Estimates from a network trained on simulations for known or invented materials.

According to ML-r2SCAN+rVV10, CsLiCu2I4 (Cm) has a hole mass of 1.77 m_e.
At the ML-r2SCAN level, TbFeCoSi2 (#129) shows an energy of formation of -0.65 eV/atom.
According to ML-r2SCAN+rVV10, P26H30Au10 (#2) has a mean electron mass of 0.64 m_e.
At the ML-r2SCAN+rVV10 with HSE06 band edges level, the orthorhombic SnS (100)/cubic Na3OCl (100) heterointerface shows a valence offset (film less substrate) of 1.98 eV.
According to ML-HSE06 + SOC, In0.125Al0.875As0.25Sb0.75/InP0.375Sb0.625 on In0.125Al0.875Sb(001) (remark: this method failed a lab check) has an electron barrier from the first layer into the second of -0.82 eV.
According to an ML model of the study of adsorption in HSE06+D4 (starting from r2SCAN's structures), the (111) surface of La2PdCu (Amm2) has an adsorption energy of S by HSE06+D4 of -3.26 eV.
According to ML-HSE06, Cs2ZnSi (#63) has an estimated band gap of 0.87 eV.
At the ML-r2SCAN level, a dilute S solute in Ge (Fm-3m) shows a heat of solution from its element of 0.34 eV.
According to ML-HSE06, the Vac(Se) defect in MgDy2Se4 (#227) (remark: further charges may be stable; 4f levels left out) has a transition level above valence band (+1/0) of 2.13 eV.
According to ML-r2SCAN, Ni15RhGe4 (#123) has a shear modulus of 96 GPa.
According to ML-r2SCAN+rVV10, melt-quenched amorphous HfO2-Al2O3-SrO (31 mol% SrO and 19 mol% Al2O3, balance HfO2) (remark: a learned potential made the glass) has a formation energy of -3.50 eV/atom.
According to ML-r2SCAN+rVV10, ordered Ba0.5Ca0.5As (#139) has an energy of formation of -1.24 eV/atom.
At the ML-r2SCAN with HSE06 band edges level, a film of YPt2 on Ga2AsP (110) (remark: this method failed a lab check) shows an electron barrier of 1.01 eV.
At the ML-r2SCAN+rVV10 with HSE06 band edges level, the H(i) defect in ordered Mg0.25Hg0.75Se (#215) (remark: further charges may be stable) shows a transition level above valence band (+1/0) of 0.76 eV.
At the ML-r2SCAN with HSE06's shift level, amorphous Bi65Si16Ti11Ba8 oxide (remark: a learned potential made the glass; this method failed a lab check) shows an estimated Tauc gap of 3.49 eV.
At the ML-r2SCAN level, an Y2ScZrO5N(2-1-13) slab (#157) shows an ionization energy of 4.96 eV.
At the ML-r2SCAN level, MgSe (Pm-3n) (at 300 K) shows an isotopically pure lattice thermal conductivity of 6.5 W/(m K).
According to ML-DD-r2SCANH with spin-orbit coupling, SrAgP (P63/mmc) has an estimated band gap of 0.91 eV.
At the ML-r2SCAN level, Y5Ni2Cu (#187) shows a plasma frequency of 2.27 eV.
According to ML-r2SCAN, Zn and Co on each other's sites in ZnCoAs2O7 (Pca21) (charge: 0) has an energy to exchange two nearby atoms of 0.34 eV.
According to ML-HSE06, Na3SrTe2Au3O12 (Imma) has an electronic permittivity of 3.93.
At the ML-r2SCAN level, a Ti3Ta gate on a-ZrO2 (remark: a learned potential made the glass; this method failed a lab check) shows an effective work function of 3.78 eV.
According to ML-r2SCAN+rVV10, orthorhombic V2C (111)/cubic TbZn (100), fit 3 (remark: this method failed a lab check) has a work of separation of 3.63 J/m².
At the ML-HSE06 level, Mn on Y's site in Y3ScO6 (Cmc21) (remark: further charges may be stable) shows a transition level above valence band (0/-1) of 2.18 eV.
According to ML-r2SCAN, Ba2SrSO6 (Fm-3m) has an electronic permittivity of 3.59.
At the ML-r2SCAN+rVV10 level, amorphous Ga52Zn34As14 oxide (remark: a learned potential made the glass) shows a formation energy of -1.83 eV/atom.
According to an ML model of a dielectric-dependent hybrid + SOC, the β-(Al0.375Ga0.625)2O3/β-Al0.75In0.25GaO3 heterojunction on a (010) β-Al0.75In0.25GaO3 substrate (remark: this method failed a lab check) has a hole barrier from the first layer into the second of 0.01 eV.
At the ML-r2SCAN+rVV10 with HSE06 band edges level, interstitial K in KCdBr3 (P63/mmc) (in the growth that favours it most) (remark: further charges may be stable) shows a formation energy with Fermi level in mid gap of 0.90 eV.
At the ML-r2SCAN level, melt-quenched amorphous Al0.43Hf0.42Zr0.15O1.51N0.19 (remark: a learned potential made the glass) shows a static dielectric constant of 16.2.
According to ML-r2SCAN+rVV10, cubic ThP (100)/tetragonal BaTiO3 (100) (remark: this method failed a lab check) has a work of separation of 1.88 J/m².
According to ML-r2SCAN+rVV10, Sc2Pd3InSb4 (#115) has a plasma frequency of 3.34 eV.
At the ML-r2SCAN level, NbW2Au (#129) shows an energy of formation of -0.01 eV/atom.